ScVGa in P-62c by ML-r2SCAN -> elastic modulus c13 59 GPa
Rb3Tm6CS3N5 in R-3 by ML-r2SCAN -> elastic modulus c13 34 GPa
SiV4Te8 in F-43m by ML-r2SCAN+U and PBEsol+U -> elastic modulus c13 28 GPa
B4COCl6 in Immm by ML-r2SCAN -> elastic modulus c13 5 GPa
Zr5Rh3O in P63/mcm by ML-r2SCAN -> elastic modulus c13 125 GPa
La3LuBeS7 in P63 by ML-r2SCAN and HSE06 -> elastic modulus c13 43 GPa
La2Ga3As3 in Pmmm by ML-r2SCAN+rVV10 -> elastic modulus c13 43 GPa
Ti2Zn17 in R-3m by ML-r2SCAN -> elastic modulus c13 61 GPa